Predictions of a model fitted to DFT for known or invented materials (not first-principles results).

Crystal	Symmetry	Case	Theory	Formation energy [eV]
BaCd4Li2	I4/mmm	neutral cadmium vacancy, Cd-rich	ML-r2SCAN	0.75
Mn10Mo5NaSb9Sr2	P-6m2	neutral molybdenum vacancy, Mo-rich	ML-r2SCAN	0.87
Cu2ZnSiTe4	I-42m	neutral Cu vacancy, Cu-rich	ML-r2SCAN	0.03
C34H35N3O2	P1	neutral nitrogen vacancy, N-rich	ML-r2SCAN	1.63
F6KTiTl	P1	neutral thallium vacancy, Tl-rich	ML-r2SCAN	3.74
CuMgSi	P-62m	neutral magnesium vacancy, Mg-rich	ML-r2SCAN	1.47
CrHfTa	Imma	neutral chromium vacancy, Cr-rich	ML-PBEsol	2.37
Co2MnAl	I4/mmm	neutral Al vacancy, Al-rich	ML-PBEsol	3.92
Cs6SbTbTe6	R3m	neutral tellurium vacancy, Te-rich	ML-r²SCAN+rVV10	2.65
TaP (tantalum phosphide)	P-6m2	neutral phosphorus vacancy, P-rich	ML-r2SCAN	4.67
ordered LiIn0.5Ga0.5TeSe	C2	neutral tellurium vacancy, Te-rich	ML-r²SCAN+rVV10	2.30
N6OP4	Pnnm	neutral oxygen vacancy, O-rich	ML-r²SCAN+rVV10	3.83
Ca3I7Mn2	Cmc21	neutral iodine vacancy, I-rich	ML-r²SCAN+U	3.43
EuO4SrTi	I4mm	neutral oxygen vacancy, O-rich	ML-r2SCAN	6.08
AsS4Th6	C2/m	neutral sulfur vacancy, S-rich	ML-r2SCAN	4.51
CaCu4N2	P42/mnm	neutral nitrogen vacancy, N-rich	ML-r2SCAN	1.24